These calculated values have been blurred a little, so none is exact

Calculations on Ti substituting for Al complexed with O substituting for N (TiAl–ON) in wurtzite aluminium nitride in No. 186 with approximate HSE06 yield a transition level above valence band (+1/0) of 4.21 eV. With approximate HSE06, we obtain for Y substituting for Ti complexed with N substituting for O (YTi–NO) in anatase (titanium(IV) oxide) (remark: N_O–Y_Ti(+4) has rearranged away from the named sites; N_O–Y_Ti(+4) may not be converged; the host may rearrange around N_O–Y_Ti(+4)) a binding energy (positive if they attract) (N_O(+5) + Y_Ti(-1) → N_O–Y_Ti(+4)) of 0.28 eV.